| compound | symmetry | theory | vibrational free energy (200 K) [meV/atom] |
|---|---|---|---|
| monoclinic Fe2O5H2 | C2/m | ML-r2SCAN+U+rVV10 | 118.4 |
| rhombohedral ScY3Na4S8 | R-3m | ML-r2SCAN+rVV10 | 17.5 |
| monoclinic ordered Cs0.5Rb0.5CuSe2 | P21 | ML-r2SCAN+rVV10 | -16.3 |
| tetragonal AlGa2Ta | I-4m2 | ML-r²SCAN | 17.6 |
| monoclinic CaGdLiSeO6 | P21 | ML-r²SCAN | 58.9 |
| tetragonal CoCs3Cl5 | I4/mcm | ML-r2SCAN+U+rVV10 | -20.4 |
| cubic HfBa4As4 | P-43n | ML-r²SCAN | -19.5 |
| rhombohedral Cu3PtPd3 | R-3 | ML-r²SCAN | 1.0 |
| Na2SiSnBi6 | P21/m | ML-r2SCAN+rVV10 | -28.1 |
| monoclinic IrCaF5 | C2/c | ML-r²SCAN | 34.7 |
| monoclinic Nb3Mn2O8 | C2/m | ML-r2SCAN+U | 54.4 |
| rhombohedral CoInRb3F8 | R3 | ML-r2SCAN+U | 14.8 |
| triclinic FeCa5Ge6O18 | P-1 | ML-r2SCAN+U | 60.6 |
| hexagonal Ti3CaLa4O13 | P63 | ML-r²SCAN | 47.4 |
| hexagonal PtInS2 | P-6m2 | ML-r²SCAN | 9.0 |
| Zr4SiCN8 | P21/m | ML-r²SCAN | 80.0 |